Approximate values: calculated results with some random noise added.

Using approximate HSE06 (VASP, on a learned potential's structure, mesh ang: 19), we find that the segregation energy per defect for W Σ7(123) GB + H_i (site 2) is about -1.12 eV.
Approximate DFT-HSE06 predicts the (-1/-2) defect level above the top of the valence band for a defect pair of Ga-site Mg and an As vacancy in zinc-blende gallium arsenide to be about 0.71 eV.
The approximate DFT-HSE06 functional places the migration energy along [0 0 1] for Sn migration by the interstitial mechanism in GeO2 (P3121, α-quartz, charge +2) at 0.11 eV.
Based on approximate HSE06 + spin-orbit coupling, the valence band step from InAs0.25P0.625Sb0.125 to Hg0.1875Cd0.8125S0.875Te0.125 for Hg0.1875Cd0.8125S0.875Te0.125/InAs0.25P0.625Sb0.125, coherently strained to (110)-oriented InAs is estimated at -1.0 eV.
Density functional theory with approximate DFT-r2SCAN puts the upper bound on the 3D migration barrier for migration of the Mg interstitial in orthorhombic hafnia (HfO2) (Pca2_1, No. 29, polar orthorhombic, 2+ charge state) at about 3.59 eV.
If you need the valence band step from PdS2 to SrS for Fm-3m SrS(100) on Pbca PdS2(001), approximate r2SCAN+rVV10 with HSE06 band edges gives about -0.2 eV.
Modelling a Σ5(210) Rh grain boundary with B at interstitial site 1 and P at the loose substitutional site with approximate r2SCAN (VASP, on a learned potential's structure, grain ang: 14, mesh ang: 32, relaxed ang: 9), one finds that the segregation energy per defect is -0.97 eV.
Evaluating the conduction band step from SrTe to NaErS2 for R-3m NaErS2(0001) on Fm-3m SrTe(100) (remark: 4f levels left out) with approximate r2SCAN+rVV10 with HSE06 band edges gives 0.3 eV.
For C on O's site next to Sn on Si's site in alpha-quartz SiO2 (P3221) (remark: C_O–Sn_Si(+2) may not be converged; the host may rearrange around C_O–Sn_Si(+2)), the approximate DFT-HSE06 (+2/0) defect level above the top of the valence band is 3.0 eV.
Within the approximate r2SCAN (VASP, on a learned potential's structure, coarse mesh) approximation, the segregation energy per defect for a (10-13) grain boundary in Ru with C in hole 1 takes the value about -0.99 eV.
[approximate DFT-HSE06] The association energy for neutral pair from neutral constituents (positive if bound) for a defect pair of Zn-site Al and Te-site P in zinc-blende ZnTe is 2.95 eV.
Our approximate DFT-HSE06 estimate of the association energy for (Ti_Ga-Zr_Ga)[+2] from Ti_Ga[+1] + Zr_Ga[+1] (positive if bound) for a defect pair of Ga-site Ti and Ga-site Zr in beta-gallium(III) oxide is 0.23 eV.
The approximate r2SCAN+rVV10 with HSE06 band edges value of the conduction band step from Pb2ZrTiO6 to LaYO3 for orthorhombic lanthanum yttrium oxide (100)/tetragonal PZT 50/50 (100) [perovskite (110)] is 1.68 eV.
The approximate HSE06 + spin-orbit coupling prediction for the conduction band step from Hg0.1875Zn0.5Mg0.3125S0.25Te0.75 to ZnTe of Hg0.1875Zn0.5Mg0.3125S0.25Te0.75/zinc telluride, coherently strained to (001)-oriented ZnTe is about 0.69 eV.
In approximate HSE06 + spin-orbit coupling, the conduction band step from AlAs to In0.0625Al0.9375As0.5P0.5 associated with aluminum arsenide/In0.0625Al0.9375As0.5P0.5, coherently strained to (001)-oriented GaAs is about -0.31 eV.
The approximate DFT-HSE06 prediction for the association energy for (S_As-Si_As)[0] from S_As[+1] + Si_As[-1] (positive if bound) of S on As's site next to Si on As's site in zinc-blende GaAs (F-43m) is about 0.28 eV.
